compound  space group  system  functional  specific surface energy [J/m^2]
V4Ru5Ga  P4/mmm  (110) surface  ML-r2SCAN meta-GGA  2.39
GaNb6Te3Se5(0001) surface  P-6, #174  -  ML-r2SCAN meta-GGA  0.62
Y2HfO5(210) surface  Pnma, #62  -  ML-r2SCAN meta-GGA  1.01
Sc2NiAgC(0001) surface  R3m, #160  -  ML-r2SCAN meta-GGA  1.26
PtZn2(10-11) surface  P6/mmm, #191  -  ML-r2SCAN meta-GGA  1.21
YBiGaAlO6(100) surface  P2_1, #4  -  ML-r2SCAN meta-GGA  1.24
NaBa4Sb3O12(321) surface  Im-3m, #229  -  ML-r2SCAN meta-GGA  1.20
SrHf3N4(100) surface  Pm-3m, #221  -  ML-r²SCAN+rVV10  1.15